formula	symmetry	theory	intraband plasma frequency [eV]
Ni$_2$Ta$_3$	I4/mmm, tetragonal	ML-DFT (r2SCAN)	4.72